Machine-learning estimates, not calculations

Crystal, Functional, Remark, Ideal work of separation [J/m^2]
Pm-3m NiAl(110) on I41md NbAs(103), ML-predicted r²SCAN+rVV10, -, 2.08
P4/nmm PrOBr(001) on Fm-3m CaSe(100), ML-predicted r²SCAN+rVV10, -, 0.53
Bi4Te3(10-11) (R-3m) on top of XeF2(101) (I4/mmm), ML-predicted r²SCAN+rVV10, -, 0.91
Pnnm CrB4(101) on Fm-3m Th(100), ML-predicted r²SCAN+rVV10, -, 3.01
P63/mmc Ti2AlC(0001) on I4/mcm Zr2Ni(101), ML-predicted r²SCAN+rVV10, -, 3.67
Nb(110) (Im-3m) on top of TiTe2(0001) (P-3m1), ML-predicted r²SCAN+rVV10, -, 1.87
Sr4P2O(001) (I4/mmm) on top of SrF2(111) (Fm-3m), ML-predicted r²SCAN+rVV10, -, 0.51
Nb2Se(100) (C2/m) on top of CuCrO2(1-102) (R-3m), ML-predicted r²SCAN+rVV10, this method failed a lab check: work of separation, 1.31
ScPt(111) (Pm-3m) on top of Ta2AlC(0001) (P6_3/mmc), ML-predicted r²SCAN+rVV10, -, 3.89
HfSe2(0001) (P-3m1) on top of CdTe(100) (F-43m), ML-predicted r²SCAN+rVV10, -, 0.24
I41md NbAs(103) on R-3m Ti5Al2C3(0001), ML-predicted r²SCAN+rVV10, -, 3.72
P-3m1 SrMg2N2(10-11) on Fm-3m PrN(100), ML-predicted r²SCAN+rVV10, -, 1.33